Estimated by a model fitted to DFT

crystal; space group; system; theory; remark; result
monoclinic ordered Hf₀.₅Zr₀.₅O₂; #7; defect pair of an interstitial lithium atom and an interstitial beryllium atom, an ordered alloy; estimated hybrid DFT (HSE06); shallow levels aren't counted; E(3-/2-) - E_VBM 5.43 eV
4H-SiC; P63mc; F on C's site next to Y on C's site; surrogate hybrid DFT (HSE06); shallow levels aren't counted; E(3+/4+) - E_VBM 0.22 eV
monoclinic HfO2; P21/c; Cd on Hf's site next to Ta on Hf's site; ML-estimated hybrid DFT (HSE06); shallow levels aren't counted; E(1-/0) - E_VBM 0.93 eV
monoclinic zirconium oxide; -; defect pair of tungsten on the zirconium site and magnesium on the zirconium site; ML-estimated hybrid DFT (HSE06); shallow levels aren't counted; E(0/2+) - E_VBM 0.98 eV
alpha-gallium(III) nitride; -; defect pair of oxygen on the nitrogen site and chlorine on the nitrogen site; ML-estimated hybrid DFT (HSE06); shallow levels aren't counted; E(1+/3+) - E_VBM 2.5 eV
β-trisilicon tetranitride; -; defect pair of an interstitial carbon atom and niobium on the silicon site; estimated hybrid DFT (HSE06); shallow levels aren't counted; E(1-/0) - E_VBM 2.92 eV